Neural-network predictions for real and hypothetical materials (not simulated directly).

Ni3Sn4 on diamond(111) / ML-r2SCAN with HSE06 band edges (remark: this method failed a lab check) / Schottky barrier Φ$_n$ 4.22 eV
AlGaN$_2$(0001)–ScIr$_2$ interface / ML-r2SCAN with HSE06 band edges (remark: this method failed a lab check) / Schottky barrier Φ$_n$ 1.53 eV
3C-SiC(110)–ZrIr$_3$ interface / ML-r2SCAN with HSE06 band edges (remark: this method failed a lab check) / Schottky barrier Φ$_n$ 0.65 eV
β-Ga$_2$O$_3$(100)–scandium dodecaboride interface / ML-r2SCAN with HSE06 band edges (remark: this method failed a lab check) / Schottky barrier Φ$_n$ 0.11 eV
4H-SiC(0001)–ZrNi$_2$Ga interface / ML-r2SCAN with HSE06 band edges (remark: this method failed a lab check) / Schottky barrier Φ$_n$ 1.05 eV
O-terminated diamond(001)–titanium silicon carbide interface / ML-r2SCAN with HSE06 band edges (remark: this method failed a lab check) / Schottky barrier Φ$_n$ 3.66 eV
silicon(111)–niobium diboride interface / ML-r2SCAN with HSE06 band edges (remark: this method failed a lab check) / Schottky barrier Φ$_n$ 0.51 eV
4H-SiC(000-1)–palladium monosilicide interface / ML-r2SCAN with HSE06 band edges (remark: this method failed a lab check) / Schottky barrier Φ$_n$ 1.70 eV
silicon(110)–ZrNi$_2$Ga interface, with Se segregation / ML-r2SCAN with HSE06 band edges (remark: this method failed a lab check) / Schottky barrier Φ$_n$ 0.33 eV
zinc oxide (000-1)–AuSn interface / ML-r2SCAN with HSE06 band edges (remark: this method failed a lab check) / Schottky barrier Φ$_n$ 0.21 eV
4H-SiC(000-1)–titanium silicon carbide interface / ML-r2SCAN with HSE06 band edges (remark: this method failed a lab check) / Schottky barrier Φ$_n$ 0.43 eV
LaSi on Ge(111) / ML-r2SCAN with HSE06 band edges (remark: this method failed a lab check) / Schottky barrier Φ$_n$ 0.47 eV
c-BN(110)–titanium diantimonide interface / ML-r2SCAN with HSE06 band edges (remark: this method failed a lab check) / Schottky barrier Φ$_n$ 2.87 eV
α-Ga$_2$O$_3$(0001)–WRh$_3$ interface / ML-r2SCAN with HSE06 band edges (remark: this method failed a lab check) / Schottky barrier Φ$_n$ 1.27 eV
Cd$_2$SeTe(001)–Nb$_3$Ga$_2$ interface / ML-r2SCAN with HSE06 band edges (remark: this method failed a lab check) / Schottky barrier Φ$_n$ 0.06 eV
InAlAs$_2$(110)–TaMoN interface / ML-r2SCAN with HSE06 band edges (remark: this method failed a lab check) / Schottky barrier Φ$_n$ 0.49 eV